ML estimates for known or invented materials (not simulated directly).

* film of CuCl(110) on SrTiO3(100): ML-r2SCAN+rVV10 (remark: this method failed a lab check) ideal work of separation (W_sep) 0.6 J m-2
* film of Ti3InN(100) on α-W(110): ML-r2SCAN+rVV10 (remark: this method failed a lab check) ideal work of separation (W_sep) 4.5 J m-2
* film of ZnPtF6(01-12) on Rh(100), coincidence cell 3: ML-r2SCAN+rVV10 (remark: this method failed a lab check) ideal work of separation (W_sep) 1.2 J m-2
* film of ZnAl2Te4(100) on hexagonal MoS2(0001): ML-r2SCAN+rVV10 (remark: this method failed a lab check) ideal work of separation (W_sep) 0.1 J m-2
* film of CuAu3(111) on As2Te3(100): ML-r2SCAN+rVV10 (remark: this method failed a lab check) ideal work of separation (W_sep) 0.8 J m-2
* film of NaF(100) on SrCaSn(100): ML-r2SCAN+rVV10 (remark: this method failed a lab check) ideal work of separation (W_sep) 0.4 J m-2
* film of Au(111) on SiGe(110): ML-r2SCAN+rVV10 (remark: this method failed a lab check) ideal work of separation (W_sep) 2.1 J m-2
* film of V5Si3(110) on Sb(01-15): ML-r2SCAN+rVV10 (remark: this method failed a lab check) ideal work of separation (W_sep) 2.3 J m-2
* film of CoSi(111) on 6H SiC(0001)B: ML-r2SCAN+rVV10 (remark: this method failed a lab check) ideal work of separation (W_sep) 4.6 J m-2
* R-3c LaCuO3(10-14) on Pm-3m NdZn(110): ML-r2SCAN+rVV10 (remark: this method failed a lab check) ideal work of separation (W_sep) 5.2 J m-2
* film of GaP(110) on Ta2N(10-10): ML-r2SCAN+rVV10 (remark: this method failed a lab check) ideal work of separation (W_sep) 2.4 J m-2
* film of RbLaS2(0001) on cubic BN(110): ML-r2SCAN+rVV10 (remark: this method failed a lab check) ideal work of separation (W_sep) 0.2 J m-2
* P-3m1 MgI2(0001) on R-3 NaBiO3(0001): ML-r2SCAN+rVV10 (remark: this method failed a lab check) ideal work of separation (W_sep) 0.2 J m-2
* film of tetragonal HfO2(001) on NiSi(001): ML-r2SCAN+rVV10 (remark: this method failed a lab check) ideal work of separation (W_sep) 1.6 J m-2
* film of Mn5Ge3(0001) on Ag3AsSe3(11-20): ML-r2SCAN+rVV10 (remark: this method failed a lab check) ideal work of separation (W_sep) 1.7 J m-2
* film of VIr3(110) on trigonal La2O3(0001), coincidence cell 3: ML-r2SCAN+rVV10 (remark: this method failed a lab check) ideal work of separation (W_sep) 2.1 J m-2